crystal	space group	case	theory	remark	result
melt-quenched amorphous (HfO2)0.656(SiO2)0.302(Ta2O5)0.042	-	-	ML-r²SCAN	a learned potential made the glass	DC dielectric constant 12.9
SmNaSe2	R-3m	Cr dopant on a Sm site	ML-HSE06	further charges may be stable; 4f levels left out	charge-state transition level (+/0) referenced to the VBM 0.01 eV
Cu2Sr2As2OF2	I4/mmm	-	ML-r²SCAN	-	α_V/3 at room temperature 17.6 ppm/°C
melt-quenched amorphous (HfO2)0.58(GeO2)0.25(SiO2)0.17	-	-	ML-r²SCAN	a learned potential made the glass	DC dielectric constant 12.2
melt-quenched amorphous Zn9Ge3Te88 (at.%)	-	-	ML-r²SCAN with HSE06's shift	a learned potential made the glass; this method failed a lab check	estimated Tauc gap 0.56 eV
Zr2ScN	Immm	N migration by the vacancy mechanism, path: the easiest	ML-r²SCAN on a learned potential's paths	-	diffusion barrier 2.52 eV
Ni8Pt	Cmcm	(100) surface	ML-r²SCAN+rVV10	-	work function φ 4.88 eV
BiRh2Y6	Immm	-	ML-r²SCAN	-	bulk modulus 62 GPa
SrO3	Aea2	-	ML-r²SCAN	-	α_V/3 at room temperature 15.1 ppm/°C
Po9O2N4	P-3c1	(11-23)-oriented surface	an ML model of the study of adsorption in HSE06 (starting from r²SCAN+rVV10's structures)	-	sulfur adsorption energy calculated with the HSE06 hybrid functional -0.17 eV
AgLaBaO3	P21/m	La antisite on the Ag site, defect formation energy minimized over growth conditions	ML-r²SCAN with HSE06 band edges	further charges may be stable	defect formation energy with E_F halfway between the VBM and CBM 3.19 eV
Cs3O(NO2)	I4cm	(111) surface	ML-r²SCAN	-	surface energy σ 0.18 J/m2